Surrogate-model predictions for real and hypothetical materials.

## (010) BaLi2SiS4 surface (I222)
ML-r²SCAN+rVV10 results
ionization energy: 6.18 eV

## Ba2SiSe3Te (P21/m)
ML-HSE06 results
optical permittivity ε_opt: 5.40

## CdTe (F-43m), Cd on Te's site
ML-r²SCAN+rVV10 with HSE06 band edges results
remark: further charges may be stable
(0/1−) defect level above the top of the valence band: 1.52 eV

## (110) In3Al8AsP12 surface (P1), from the bulk band edges
ML-r²SCAN+rVV10 results
ionization energy: 5.45 eV

## DyAgTe2 (Pmmn)
ML-r²SCANh results
optical permittivity ε_opt: 9.2

## Pa2BiSb3P9O36 (Cc)
ML-r²SCAN results
ΔE_f: -2.34 eV/atom

## C6H10N4O8S2Zn (P-1)
ML-r²SCAN+rVV10 results
electron effective mass m*: 9.1 m₀

## Pt3Sc on amorphous ZrO2 with 4.5 O/nm² between them
ML-r²SCAN results
remark: a learned potential made the glass; this method failed a lab check
effective work function: 4.96 eV

## Mg14ZnCoS16 (P4/mmm)
ML-r²SCAN+U results
remark: without LO-TO splitting
maximum zone-center phonon frequency (no LO-TO splitting): 366 cm^-1

## (01-1) GaRuF6 surface (P-1), from the bulk band edges
ML-r²SCAN results
ionization energy: 7.41 eV

## Ag2MgGaF7 (Imma), neutral V_Ga center, Ga-rich
ML-r²SCAN results
formation energy E_f: 9.33 eV

## CaWO4(001)/V(110) interface
ML-r²SCAN+rVV10 results
remark: this method failed a lab check
separation work: 2.30 J m⁻²

## LuScO3 (Pnma)
ML-r²SCAN results
static relative permittivity: 29.0

## (103) Sr5O4 surface (P4/nmm)
ML-r²SCAN results
electron work function: 2.57 eV

## CaRhTeO6 (P-31c)
ML-r²SCAN results
predicted band-gap energy: 0.20 eV

## Au4Sb3Se5 (R3), (10-14) surface
ML-r²SCAN+rVV10 results
surface energy: 0.42 J m⁻²

## Ba3Cl2F4 (P4132)
ML-r²SCAN+rVV10 results
elastic shear modulus: 19.9 GPa

## (0001) MoIr5Rh3 surface (R-3m)
ML-RPBE results
RPBE adsorption energy of O: 0.74 eV

## Y2Pd3O9 (Pmc21)
ML-r²SCAN results
ΔE_f: -1.72 eV/atom

## PdZn/Ga2AsP(001) contact
ML-r²SCAN results
specific interface energy γ_i: 1.03 J m⁻²

## YIr on top of a-SiO2
ML-r²SCAN results
remark: a learned potential made the glass; this method failed a lab check
effective work function: 3.32 eV

## germanium titanium oxynitride glass (Ti/(Ge+Ti) = 0.24, N/(N+O) = 0.42)
ML-r²SCAN with HSE06's shift results
remark: a learned potential made the glass; this method failed a lab check
predicted optical gap E_opt from Tauc extrapolation: 3.25 eV

## bodieite (Bi2(SO4)(TeO3)2), Cl_O center
ML-HSE06 results
remark: further charges may be stable
(0/1−) defect level above the top of the valence band: 3.43 eV

## amorphous SiO2/HfO2 with an oxide layer of 75% Ga and 25% Pb
ML-r²SCAN results
remark: a learned potential made the glass; this method failed a lab check; the HfO2 is largely crystalline
threshold voltage shift: -0.269 V